# Properties predicted by machine learning for real and hypothetical materials (not calculations)

Nb3MnO6 (space group #148) | ML-r²SCAN+U | effective hole mass 2.8 mₑ
SrTiO3(100) [Pm-3m]/K2SO4(001) [Pnma] junction | ML-r²SCAN+rVV10 with HSE06 band edges | VBO (SrTiO3 − K2SO4) 1.4 eV
melt-quenched amorphous Nb/Si-doped ZrO2 (11 cation % Nb and 6 cation % Si) | ML-r²SCAN+rVV10 (remark: a learned potential made the glass) | formation energy per atom -3.5 eV atom⁻¹
MgBr2(0001) [P-3m1]/Ge(100) [Fd-3m] junction | ML-r²SCAN+rVV10 with HSE06 band edges | VBO (MgBr2 − Ge) -3.6 eV
Y2BO3N (space group #156), (11-20)-oriented surface, from the bulk band edges | ML-DFT-HSE06 | ionization potential 4.9 eV
IrFeTi2 (space group #123) | ML-DFT-r2SCAN | estimated band gap 0.0 eV
melt-quenched amorphous iron-cobalt-lanthanum-oxygen (38 at.% Fe, 33 at.% Co, 10 at.% La and 19 at.% O, 2.318 g/cc) | ML-DFT-r2SCAN (remark: a learned potential made the glass) | static dielectric constant 15
BiAlxSc1−xO3 (x = 0.75)/NaSbO3 heterojunction on a (001) AgNbO3 substrate | an ML model of a dielectric-dependent hybrid + spin-orbit coupling (remark: this method failed a lab check) | VBO (BiAl0.75Sc0.25O3 − NaSbO3) 1.4 eV
amorphous Al2O3 with a Re3Pd overlayer | ML-DFT-r2SCAN (remark: a learned potential made the glass; this method failed a lab check) | metal gate effective work function 4.5 eV
Mo(110) [Im-3m] contact to RbCl(100) [Fm-3m] | ML-r²SCAN+rVV10 with HSE06 band edges (remark: this method failed a lab check) | electron injection barrier 1.5 eV
ZrTeSe4 (space group #10), (10-1)-oriented surface, from the bulk band edges | ML-DFT-HSE06 | ionization potential 5.5 eV
amorphous Zr54Si33Hf13 oxide | ML-r²SCAN+rVV10 (remark: a learned potential made the glass) | formation energy per atom -3.4 eV atom⁻¹
Zn6RhBa2 (space group #164) | ML-DFT-r2SCAN | unscreened plasma frequency 3.8 eV
melt-quenched amorphous In-Hf-Sn-O (cation ratio In:Hf:Sn = 50:40:10) | ML-r²SCAN+rVV10 (remark: a learned potential made the glass) | formation energy per atom -2.6 eV atom⁻¹
Lu7Ca2O18 (space group #2) | ML-DFT-HSE06 | high-frequency relative permittivity 3.5
Pd10Mn9Ge8 (space group #8), (11-2)-oriented surface | ML-DFT-r2SCAN | E_surf 1.2 J/m^2
Sc2Zn9N8 (space group #194) | ML-DFT-HSE06 | estimated band gap 1.3 eV
2L-InI3 | ML-r²SCAN+rVV10 (remark: this method failed a lab check) | reversible work of separation per unit interface area 0.19 J/m^2
Pa2CePbO8 (space group #119), Pb_i center | ML-DFT-HSE06 (remark: further charges may be stable) | acceptor ionization energy (1-/0) 1.7 eV
Ba2CaO3 (space group Fddd) | ML-DFT-HSE06 | high-frequency relative permittivity 3.6
CuNa2SbS3 (space group #14), V_Cu center, optimal growth conditions for forming the defect | ML-r²SCAN+rVV10 with HSE06 band edges (remark: further charges may be stable) | defect formation energy with EF halfway between the VBM and CBM 0.2 eV
PbRb2GeBr6 (space group #1) | ML-r²SCAN+rVV10 | electron effective mass 0.4 mₑ
CaKH3 (space group #62) | ML-DFT-HSE06 | high-frequency relative permittivity 2.9
RhEu2H7 (space group #15) | ML-DFT-r2SCAN | unscreened plasma frequency 0.4 eV